Compound, Space group, Functional, Result
RaZr₂Ga₂O₈, No. 12, ML-r²SCAN, high-frequency dielectric constant ε∞ (r2SCAN) 3.6
CaV₂O₄, No. 1, ML-HSE, electronic part of the relative permittivity (εel) 4.4
Bi4V2O11, P2/c, ML-r²SCAN, electronic part of the relative permittivity (εel) 5.5
TcH₃Zr₂O₂Br₂, No. 2, ML-HSE, electronic part of the relative permittivity (εel) 6.4
Ba₃Al₂ZrO₈, No. 164, ML-HSE, electronic part of the relative permittivity (εel) 3.5
MnTi₂S₆, No. 12, ML-r²SCAN, high-frequency dielectric constant ε∞ (r2SCAN) 14
La2Te3, Fddd, ML-r²SCAN and r²SCAN+rVV10, electronic part of the relative permittivity (εel) 7.5
Hg₃O(NO₃)N, No. 156, ML-r²SCAN, high-frequency dielectric constant ε∞ (r2SCAN) 4.5
CsCoF₃, No. 221, ML-r²SCAN+U and HSE06, electronic part of the relative permittivity (εel) 2.5
Ni2SiO4, Pnma, "ML-HSE06, on the structure from r²SCAN+U", electronic part of the relative permittivity (εel) 3.5
FeV₂O₅, No. 63, ML-r²SCAN, electronic part of the relative permittivity (εel) 8
AgZn₂F₅, No. 63, ML-r²SCAN0, electronic part of the relative permittivity (εel) 2.3